# Machine-learning estimates for possibly hypothetical materials

According to ML-r2SCAN with HSE06 band edges, a V_Rh center in alpha-rhodium(III) oxide (in the growth that favours it most) (remark: further charges may be stable) has a defect formation enthalpy with the Fermi energy at midgap of 2.0 eV.
At the ML-r2SCAN+rVV10 level, Fm-3m RbBr(110) on Fd-3m Si(100), fit 2 (remark: this method failed a lab check) shows a W_sep of 0.4 J/m2.
According to ML-r2SCAN+rVV10, the (010) surface of CaLaPt (space group Pmmn) has an E_surf of 0.7 J/m2.
According to ML-r2SCAN, ErSi/ZnO(0001) has a specific interfacial energy of -5.1 J/m2.
According to ML-r2SCAN, Zr2Ga on AlP(110) has a specific interfacial energy of 0.1 J/m2.
According to ML-r2SCAN+rVV10, a-Si0.56Sc0.33Ti0.11O1.84 (remark: a learned potential made the glass) has a modulus of elasticity in tension of 82 GPa.
According to ML-r2SCAN+rVV10 with HSE06 band edges, a H_i center in Ba1 Te3 Tl1 Y1 (space group Cmcm) (remark: further charges may be stable) has a (0/-) thermodynamic transition level above the valence band edge of 0.6 eV.
According to ML-r2SCAN+rVV10, Hf2 Te3 (space group R-3) has a formation enthalpy of -0.9 eV atom⁻¹.
At the ML-r2SCAN with HSE06 band edges level, BaGe/Si(111) (remark: this method failed a lab check) shows an n-SBH of 0.6 eV.
At the ML-r2SCAN+U level, Li2 Ni3 O11 Sc1 V3 (space group P4mm) shows a formation enthalpy of -2.2 eV atom⁻¹.
According to ML-r2SCAN, quasi-harmonic to first order, C10H10N8 (space group P21/c) has a r²SCAN orientation-averaged coefficient of linear thermal expansion at 300 K of 23 10⁻⁶/K.
At the ML-r2SCAN+rVV10 with HSE06 band edges level, Fm-3m RbBr(100) on C2/c LiTa3O8(110) shows a valence band step from the substrate to the film of 1.6 eV.
At the ML-r2SCAN level, As8 Bi8 Hf7 Ti1 Zr8 (space group P-3m1) shows a bare plasma frequency ωpl of 2.5 eV.
According to ML-r2SCAN with HSE06's shift, a-W0.5Te0.32Sb0.18 (remark: a learned potential made the glass; this method failed a lab check) has an estimated band gap energy by the Tauc method of 1.6 eV.
According to ML-r2SCAN, a neutral V_Sn center in Er2 S5 Sn1 (space group Imm2) (Sn-rich) has a defect formation energy of 3.4 eV.
According to ML-r2SCAN+rVV10, Ge1 Li2 Se4 Sr1 (space group I-42m) has an isotropic average of the lattice thermal conductivity tensor at 300 K without isotopic disorder (phonon Boltzmann equation, r2SCAN meta-GGA) of 2.5 W/(m·K).
According to ML-r2SCAN+rVV10, a-Y0.55W0.45O2.17 (remark: a learned potential made the glass) has an energy of formation from the elements of -3.1 eV atom⁻¹.
According to ML-r2SCAN, the (001) surface plane of Al3 Ho4 O10 (space group I4/mmm) has a ΔE_CO* (r2SCAN) of -1.4 eV.
At the ML-HSE06 on a learned potential's paths level, Se migration by the vacancy mechanism in Dy2Se3 (space group Fddd) (charge: -2, path: the easiest) shows a diffusion barrier of 1.7 eV.
According to ML-HSE06, a Sb_Sn center in ordered Ge0.5Sn0.5O2 (space group I41md) (remark: further charges may be stable) has a (+/0) thermodynamic transition level above the valence band edge of 3.1 eV.
According to ML-r2SCAN+rVV10, Li(110) in contact with corundum-type In2O3(01−12) (remark: this method failed a lab check) has a W_sep of 2.6 J/m2.
At the ML-r2SCAN+U level, a neutral V_Fe center in Fe2 Mn1 O7 Te1 (space group P-1) (Fe-rich) shows a defect formation energy of 4.4 eV.
At the ML-r2SCAN level, Na2BaNb4O8 (space group P2/m) shows an elastic shear modulus of 94 GPa.
According to ML-r2SCAN, the (20-1) surface of VMoC (space group C2/m) has a ΔE_OH* (r2SCAN) of -1.6 eV.